Estimates, from a fitted model

Table. ML-estimated enthalpy of formation ΔH_f [eV per atom].
cubic NaPuRb2S6 (Fm-3m) = -1.29
PuGeO4 = -2.75
GaTh3 = -0.33
AlU3 = -0.15
O6Si2U = -3.31
N2STh2 = -2.27
Cs2RbPuGe6 = -0.40
cubic TbU2 (Fd-3m) = -0.02